Predictions of a model fitted to DFT (not first-principles results):

According to ML-HSE06, a-Se-Ga (24 at.% Ga, balance Se) (remark: a learned potential made the glass) has a predicted gap without tail states of 1.87 eV.
At the ML-r2SCAN+rVV10 level, the (20-1) surface of ScAs3O6 in P21/m (from the bulk band edges) shows an ionization potential of 5.87 eV.
According to ML-r2SCAN, the (010) Y₃Pt₂Ga₇ surface in Cmmm has a work function of 3.98 eV.
According to ML-r2SCAN, a-Sn-Al-In-Zn-O (cation ratio Sn:Al:In:Zn = 28:28:24:20) (remark: a learned potential made the glass) has a static dielectric constant of 13.3.